Estimated by a model fitted to DFT

At the estimated HSE06 level, the interstitial Ta atom, q = +4 in Al2O3 (θ-phase) shows an activation energy for migration of 2 eV.

At the ML-HSE06 level, the P_Hf-N_i pair in monoclinic HfO2 [P21/c] (remark: shallow levels aren't counted) shows a distance of the +2/0 level below the conduction band of 3.39 eV.

At the estimated r2SCAN level, Zr in interstitial configuration with charge 0 in SiC [F-43m] (3C) shows a migration barrier of 1.68 eV.